Machine-learning estimates, not calculations

| Crystal | Method | Remark | Work of separation [J/m²] |
|---|---|---|---|
| SrTe(100) grown on P2O5(100) | ML-predicted r²SCAN+rVV10 | - | 0.39 |
| YbIn(110) grown on Ca3Ti2O7(100) | ML-predicted r²SCAN+rVV10 | this method failed a lab check: work of separation | 1.06 |